Machine-learning estimates for real and hypothetical materials

| Formula | Space group | Theory | Result |
|---|---|---|---|
| Al1 Gd3 Nb14 Pt7 Ti21 | P21 | ML-r²SCAN | volume 17.8 Å³ per atom |
| K2VPN4 | I-4 | ML-r2SCAN shifted to the HSE06 gap | onset of direct absorption at 1 per μm 2.82 eV |
| RbVCl6 | C2/m | ML-r2SCAN+rVV10 shifted to the HSE06 gap | estimated onset above band gap 0.136 eV |
| Bi2 S1 U3 | Pca21 | ML-r2SCAN+rVV10 | mean sound speed 1.92 km/s |